Surrogate-model predictions

surrogate r²SCAN+rVV10 run on Nb4N5(001)/LaBi(100) interface finished: work of separation per unit area = 1.6 J/m^2
surrogate r²SCAN+rVV10 run on Ti8C5(01-15)/AlTi4N3(0001) interface finished: work of separation per unit area = 4 J/m^2